Estimated by a model fitted to DFT

Task: estimate the ML-r2SCAN+rVV10 result for Cr(110) on Sn-ended SrSnO3(010) (orthorhombic perovskite structure) (remark: this method failed a lab check: a work of adhesion's change between two substrates).
Answer: work of separation 3.1 J m-2

Task: estimate the ML-r2SCAN+rVV10 result for α-Po(100) on rhombohedral Y6WO12(10-11) (remark: this method failed a lab check: work of separation).
Answer: work of separation 0.7 J m-2

Task: estimate the ML-r2SCAN+rVV10 result for orthorhombic As2O5(100) on tetragonal BaMoO4(001).
Answer: work of separation 0.7 J m-2

Task: estimate the ML-r2SCAN+rVV10 result for P213 CoSi(110) on P21/m PbTi3O7(100) (remark: this method failed a lab check: work of separation).
Answer: work of separation 1 J m-2

Q: What does ML-r2SCAN+rVV10 give for Cmce Ba2PdF6(100) on I-42m Cu2CdSnTe4(001)?
A: The work of separation is 0.5 J m-2.

Q: What does ML-r2SCAN+rVV10 give for Heusler Co2FeSi(111) on bcc Ta(100)?
A: The work of separation is 5.3 J m-2.

Task: estimate the ML-r2SCAN+rVV10 result for Fm-3m KH(110) on P31c Si3N4(10-10).
Answer: work of separation 2 J m-2

Task: estimate the ML-r2SCAN+rVV10 result for tetragonal Pd4S(001) on α-Pt2Si(100).
Answer: work of separation 3.4 J m-2

Task: estimate the ML-r2SCAN+rVV10 result for L10 NbIr(100) on perovskite LaRhO3(001) (remark: this method failed a lab check: work of separation).
Answer: work of separation 4.5 J m-2

Q: What does ML-r2SCAN+rVV10 give for P63/m Nb3S4(10-10) on I4/mcm SrS2(112) (remark: this method failed a lab check: work of separation)?
A: The work of separation is 1.3 J m-2.

Task: estimate the ML-r2SCAN+rVV10 result for B2 VTc(110) on palmierite-type Ba3V2O8(0001) (remark: this method failed a lab check: work of separation).
Answer: work of separation 0.5 J m-2

Q: What does ML-r2SCAN+rVV10 give for hexagonal Hf5Si3(10-11) on hexagonal La(0001)?
A: The work of separation is 2.6 J m-2.

Q: What does ML-r2SCAN+rVV10 give for Pnma SnSe(100) on P42/mnm ZnF2(101)?
A: The work of separation is 0.4 J m-2.

Task: estimate the ML-r2SCAN+rVV10 result for hexagonal Ti(10-10) on cubic Li3Sb(100) (remark: this method failed a lab check: work of separation).
Answer: work of separation 1.9 J m-2

Q: What does ML-r2SCAN+rVV10 give for the interface between Pd(111) and In2O3(0001) (corundum type) (remark: this method failed a lab check: a work of adhesion's change between two substrates)?
A: The work of separation is 1.4 J m-2.

Task: estimate the ML-r2SCAN+rVV10 result for cubic TiIr3(111) on trigonal SrMg2Sb2(0001) (remark: this method failed a lab check: work of separation).
Answer: work of separation 2.2 J m-2

Q: What does ML-r2SCAN+rVV10 give for rutile RuO2(101) on orthorhombic AlO2H(100) (remark: this method failed a lab check: work of separation)?
A: The work of separation is 2.2 J m-2.

Task: estimate the ML-r2SCAN+rVV10 result for P21/m HfSe3(001) on Pbcn CaNb2O6(010).
Answer: work of separation 0.3 J m-2

Q: What does ML-r2SCAN+rVV10 give for orthorhombic PtGe(101) on hexagonal Ti(10-11)?
A: The work of separation is 4.2 J m-2.

Q: What does ML-r2SCAN+rVV10 give for cubic VN(100) on hexagonal CuScO2(11-20) (remark: this method failed a lab check: work of separation)?
A: The work of separation is 1.3 J m-2.

Q: What does ML-r2SCAN+rVV10 give for Fm-3m Th(100) on Pnnm FeP2(101) (remark: this method failed a lab check: work of separation)?
A: The work of separation is 3.5 J m-2.

Q: What does ML-r2SCAN+rVV10 give for P-3m1 Sc2C(0001) on P63/mmc MoTe2(0001) (remark: this method failed a lab check: work of separation)?
A: The work of separation is 1.6 J m-2.

Q: What does ML-r2SCAN+rVV10 give for tetragonal Ba2Nb5O9(001) on orthorhombic Ca2Ge(100) (remark: this method failed a lab check: work of separation)?
A: The work of separation is 1.8 J m-2.

Task: estimate the ML-r2SCAN+rVV10 result for monoclinic ScTaO4(110) on rhombohedral RbLuSe2(10-14).
Answer: work of separation 0.6 J m-2